Machine-learning estimates, not calculations

Calculations on C2/m Ni3Sn4(20-1) on Pnma Ir2Si(001) with ML-predicted r2SCAN+rVV10 yield an interfacial work of separation of 3.07 J m⁻². With ML-predicted r2SCAN+rVV10, we obtain for a CuAu(001)/PaAs₂(001) stack an interfacial work of separation of 2.74 J m⁻². Calculations on a CaAgAs(101̄0)/Cs₂Se₃(110) stack with ML-predicted r2SCAN+rVV10 yield an interfacial work of separation of 0.87 J m⁻². With ML-predicted r2SCAN+rVV10, we obtain for Pm-3m VTc(110) on Fd-3m Bi2Ru2O7(110) an interfacial work of separation of 3.79 J m⁻².